Machine-learning estimates, not calculations

ML-r2SCAN+rVV10 gives a Ni(111)/CuS(0001) stack an interface separation energy of 2.44 J m⁻².